# Machine-learning estimates for known or invented materials

With ML-r²SCAN, we obtain for La2PtSn4 (Amm2) a lowest principal unscreened plasma frequency of 2.3 eV.

With ML-r²SCAN, we obtain for Ca10Zn6In10Ir5Pd9 (P4mm) a lowest principal unscreened plasma frequency of 2.0 eV.

Calculations on intermetallic Al₂MgSn₄ (Amm2, orthorhombic) with ML-r²SCAN yield a lowest principal unscreened plasma frequency of 4.0 eV.

With ML-r²SCAN, we obtain for Al11 Ir2 Ni2 Rh4 Ru2 Sc3 (P3̄, trigonal) a lowest principal unscreened plasma frequency of 2.6 eV.

Calculations on As7 Ca4 Ni12 P1 (P4₂/nmc, tetragonal) with ML-r²SCAN yield a lowest principal unscreened plasma frequency of 2.6 eV.

With ML-r²SCAN, we obtain for ScCuGe2 (P21/m) a lowest principal unscreened plasma frequency of 2.1 eV.

With ML-r²SCAN, we obtain for intermetallic LaCu₄Ga₃ (P4/mmm, tetragonal) a lowest principal unscreened plasma frequency of 4.8 eV.

Calculations on copper tin phosphide (Cu₂SnP) (P2₁/c, monoclinic) with ML-r²SCAN yield a lowest principal unscreened plasma frequency of 3.8 eV.

With ML-r²SCAN, we obtain for titanium nickel silver nitride (Ti₄NiAgN₂) (P6̄m2, hexagonal) a lowest principal unscreened plasma frequency of 1.9 eV.

Calculations on intermetallic Mg₂Fe₂Ag (Immm, orthorhombic) with ML-r²SCAN yield a lowest principal unscreened plasma frequency of 3.5 eV.

With ML-r²SCAN, we obtain for iridium palladium arsenide (Ir₂PdAs) (Pmmn, orthorhombic) a lowest principal unscreened plasma frequency of 3.6 eV.

With ML-r²SCAN, we obtain for calcium rhodium gallium germanide (CaRhGaGe₂) (I4̄m2, tetragonal) a lowest principal unscreened plasma frequency of 3.4 eV.

Calculations on intermetallic Pd₄Pt₄Au (I4/mmm, tetragonal) with ML-r²SCAN yield a lowest principal unscreened plasma frequency of 6.0 eV.

Calculations on intermetallic PdBiNi₂ (I4/mmm, tetragonal) with ML-r²SCAN yield a lowest principal unscreened plasma frequency of 4.4 eV.

With ML-r²SCAN, we obtain for P2 Pd1 S3 Y6 (C2/m, monoclinic) a lowest principal unscreened plasma frequency of 2.0 eV.

With ML-r²SCAN, we obtain for yttrium iron germanide (Y₃FeGe₃) (C2/m, monoclinic) a lowest principal unscreened plasma frequency of 1.3 eV.

Calculations on intermetallic La₃Mg₃Ga₈ (Immm, orthorhombic) with ML-r²SCAN yield a lowest principal unscreened plasma frequency of 2.7 eV.

Calculations on Mn3Co3Si2 (R3m) with ML-r²SCAN yield a lowest principal unscreened plasma frequency of 2.2 eV.

With ML-r²SCAN, we obtain for Sc2AuSb (Cmcm) a lowest principal unscreened plasma frequency of 1.6 eV.

With ML-r²SCAN, we obtain for yttrium copper antimonide (Y₆CuSb₂) (P6̄2m, hexagonal) a lowest principal unscreened plasma frequency of 1.4 eV.

With ML-r²SCAN, we obtain for intermetallic YMnSn₆ (P6̄m2, hexagonal) a lowest principal unscreened plasma frequency of 3.9 eV.

With ML-r²SCAN, we obtain for intermetallic Mg₃In₃Ga₂ (Immm, orthorhombic) a lowest principal unscreened plasma frequency of 7.7 eV.

Calculations on intermetallic BaAuGa₃ (Pm, monoclinic) with ML-r²SCAN yield a lowest principal unscreened plasma frequency of 4.1 eV.

With ML-r²SCAN, we obtain for intermetallic FeCo₄Ni₇ (P4/mmm, tetragonal) a lowest principal unscreened plasma frequency of 6.4 eV.

With ML-r²SCAN, we obtain for ZrRh7As2 (I4/mmm) a lowest principal unscreened plasma frequency of 3.6 eV.

Calculations on intermetallic NbCu₂Hg₆ (Immm, orthorhombic) with ML-r²SCAN yield a lowest principal unscreened plasma frequency of 3.3 eV.

With ML-r2SCAN+rVV10, we obtain for intermetallic CuSn₁₄Bi₃Mo₇ (Imma, orthorhombic) a lowest principal unscreened plasma frequency of 1.4 eV.

Calculations on intermetallic Y₃Mg₃Pd₂Cu (P6̄2m, hexagonal) with ML-r²SCAN yield a lowest principal unscreened plasma frequency of 3.0 eV.

Calculations on intermetallic Ni₂IrGa₆ (P3̄m1, trigonal) with ML-r²SCAN yield a lowest principal unscreened plasma frequency of 6.4 eV.

Calculations on vanadium nickel phosphide (VNi₃P₃) (C2/m, monoclinic) with ML-r2SCAN+rVV10 yield a lowest principal unscreened plasma frequency of 2.6 eV.

With ML-r²SCAN, we obtain for SrPd2Ga (R-3m) a lowest principal unscreened plasma frequency of 3.3 eV.

Calculations on aluminum copper nickel oxide (Al₃Cu₁₄Ni₅O₇) (P1̄, triclinic) with ML-r²SCAN yield a lowest principal unscreened plasma frequency of 1.3 eV.